Approximate values from a learned model for real and hypothetical materials (not first-principles results).

According to ML-r2SCAN, amorphous SiO2/HfO2 with an oxide layer of Pd (remark: a learned potential made the glass; this method failed a lab check; the HfO2 is largely crystalline) has a Vth change of -0.401 V. At the ML-r2SCAN level, amorphous SiO2/HfO2 with a mixed-oxide dipole layer (50% P, 50% V, 3.6×10¹⁴ cations/cm²) (remark: a learned potential made the glass; this method failed a lab check; the HfO2 is largely crystalline) shows a Vth change of -0.387 V. According to ML-r2SCAN, a stack with a mixed oxide of cerium (75%) and tungsten (25%) between amorphous SiO2 and amorphous HfO2 (remark: a learned potential made the glass; this method failed a lab check; the HfO2 is largely crystalline) has a Vth change of -0.487 V. According to ML-r2SCAN, a stack with a mixed oxide of samarium (75%) and magnesium (25%) between amorphous SiO2 and amorphous HfO2 (remark: a learned potential made the glass; this method failed a lab check; the HfO2 is largely crystalline) has a Vth change of -0.477 V. According to ML-r2SCAN, amorphous SiO2/HfO2 with an oxide layer of 75% Na and 25% Nd (remark: a learned potential made the glass; this method failed a lab check; the HfO2 is largely crystalline) has a Vth change of -1.378 V. At the ML-r2SCAN level, a stack with a mixed oxide of barium (75%) and holmium (25%) between amorphous SiO2 and amorphous HfO2 (remark: a learned potential made the glass; this method failed a lab check; the HfO2 is largely crystalline) shows a Vth change of -1.149 V. According to ML-r2SCAN, a stack with a mixed oxide of vanadium (75%) and tellurium (25%) between amorphous SiO2 and amorphous HfO2 (remark: a learned potential made the glass; this method failed a lab check; the HfO2 is largely crystalline) has a Vth change of -0.474 V. At the ML-r2SCAN level, a stack with a mixed oxide of vanadium (75%) and tungsten (25%) between amorphous SiO2 and amorphous HfO2 (remark: a learned potential made the glass; this method failed a lab check; the HfO2 is largely crystalline) shows a Vth change of -0.221 V. At the ML-r2SCAN level, amorphous SiO2/HfO2 with a mixed-oxide dipole layer (50% La, 50% Ce, 10.9×10¹⁴ cations/cm²) (remark: a learned potential made the glass; this method failed a lab check; the HfO2 is largely crystalline) shows a Vth change of -0.543 V. According to ML-r2SCAN, a stack with a mixed oxide of yttrium (75%) and lutetium (25%) between amorphous SiO2 and amorphous HfO2 (remark: a learned potential made the glass; this method failed a lab check; the HfO2 is largely crystalline) has a Vth change of -0.348 V. According to ML-r2SCAN, a stack with a mixed oxide of scandium (75%) and uranium (25%) between amorphous SiO2 and amorphous HfO2 (remark: a learned potential made the glass; this method failed a lab check; the HfO2 is largely crystalline) has a Vth change of -0.141 V. According to ML-r2SCAN, the a-SiO2/a-HfO2 interface with GeO_x interlayer (Ge dose 10.9×10¹⁴ cm⁻²) (remark: a learned potential made the glass; this method failed a lab check; the HfO2 is largely crystalline) has a Vth change of -0.060 V. At the ML-r2SCAN level, a stack with a mixed oxide of germanium (75%) and calcium (25%) between amorphous SiO2 and amorphous HfO2 (remark: a learned potential made the glass; this method failed a lab check; the HfO2 is largely crystalline) shows a Vth change of -0.295 V. At the ML-r2SCAN level, an amorphous SiO2–HfO2 dielectric stack incorporating an interlayer of beryllium oxide (remark: a learned potential made the glass; this method failed a lab check; the HfO2 is largely crystalline) shows a Vth change of 0.054 V. According to ML-r2SCAN, amorphous SiO2/HfO2 with a mixed-oxide dipole layer (50% Ac, 50% Pa, 3.6×10¹⁴ cations/cm²) (remark: a learned potential made the glass; this method failed a lab check; the HfO2 is largely crystalline) has a Vth change of -0.351 V. According to ML-r2SCAN, a stack with a mixed oxide of boron (75%) and polonium (25%) between amorphous SiO2 and amorphous HfO2 (remark: a learned potential made the glass; this method failed a lab check; the HfO2 is largely crystalline) has a Vth change of -0.756 V.